Y4CsTe3 [Cmmm, orthorhombic] | ML-r²SCAN+rVV10 | width of hyperbolic range 0.000 eV
Y4PdIn3 [P4/mmm, tetragonal] | ML-r²SCAN | width of hyperbolic range 0.000 eV
Zr6Ga3B2N [C2/m, monoclinic] | ML-r²SCAN | width of hyperbolic range 0.000 eV
EuYMg [I4/mmm, tetragonal] | ML-r²SCAN+rVV10 | width of hyperbolic range 0.000 eV